Properties predicted by machine learning for possibly hypothetical materials (not first-principles results):

Crystal & Symmetry & Functional & Remark & Highest phonon wavenumber at q = 0 (without LO–TO splitting) [cm-1] \\
\hline
Hf₂La₂Se₄S₅ & R32 & ML-r2SCAN & without LO-TO splitting & 376 \\
Nd3FeGaS7 & P63 & ML-r2SCAN & without LO-TO splitting & 386 \\
NdSbO₄ & P2/c & ML-r2SCAN & without LO-TO splitting & 739 \\
HgBiO₃ & Pnma & ML-r2SCAN+U & without LO-TO splitting & 551 \\
Sr2MgAs2 & Ibam & ML-r2SCAN+rVV10 & without LO-TO splitting & 307 \\
AuBi₃O₆ & P1̄ & ML-HSE06 & without LO-TO splitting & 664 \\
Sn₃SrS₄ & R3m & ML-HSEsol & without LO-TO splitting & 276 \\
PbSn₃I₆Br₂ & I4̄ & ML-r2SCAN+rVV10 & without LO-TO splitting & 141 \\
MnAsS4 & C2/m & ML-r2SCAN+rVV10 & without LO-TO splitting & 382 \\
CaCo2P2 & I4/mmm & ML-r2SCAN & without LO-TO splitting & 385 \\
Cu6TaNbS8 & P-4m2 & ML-r2SCAN & without LO-TO splitting & 445 \\
Bi₂Mn₂Ba & P2₁ & ML-r2SCANh & without LO-TO splitting & 189 \\
AlMgAgS₃ & Cc & ML-r2SCAN+rVV10 & without LO-TO splitting & 463 \\
HfGe₂O₆ & P4₂/mnm & ML-r2SCAN & without LO-TO splitting & 834 \\
La2AgInO2S2 & P-4m2 & ML-r2SCAN & without LO-TO splitting & 441 \\
Bi₃In₇ & Cmmm & ML-r2SCAN & without LO-TO splitting & 131 \\
SnTi₂Sr₃P₂O₁₄ & P2₁ & ML-HSE06 & without LO-TO splitting & 1092 \\
PbBi₂O₅ & Cm & ML-r2SCAN & without LO-TO splitting & 599 \\
HfSrN₂ & I4̄2d & ML-r2SCAN & without LO-TO splitting & 768 \\
ZnK₂Br₃Cl & Cc & ML-r2SCAN+rVV10 & without LO-TO splitting & 276 \\
Mg₂SrGeSe₄ & Ama2 & ML-r2SCAN & without LO-TO splitting & 302 \\
Ni₃V₂Se₈ & Pbam & ML-r2SCAN & without LO-TO splitting & 329 \\
Cs₄HBr₂Cl & P2/m & ML-r2SCAN+rVV10 & without LO-TO splitting & 494 \\
Ba2PtSb3 & Fmmm & ML-r2SCAN & without LO-TO splitting & 172 \\